Estimates, from a fitted model

For each compound: ML-estimated Knoop hardness [HV]; ML-estimated Youngs modulus [GPa]; ML-estimated thermal conductivity [W/(m K)]
NaS₆, 71 17 1.5
cubic NiIrCr [Fm-3m, No. 225], 322 320 31
AgNdSrO₃, 498 100 1.9
orthorhombic CsCeBaS₃ [Pnma, No. 62], 174 46 0.9
NiNdGe, 484 100 6.2
Mn₇N₃, 942 220 9
SmI, 124 47 1.2
RbH2AsO4 [I-42d], 145 34 1.4